Mn$_2$Cu$_5$ in P4/mbm, #127 | ML-DFT-r2SCAN | charge-current spin polarization P$_j$ 32 %
NH$_4$SnCl$_3$ in Pnma, #62 | ML-r2SCAN+rVV10 | crystal binding energy relative to isolated atoms 3.28 eV atom⁻¹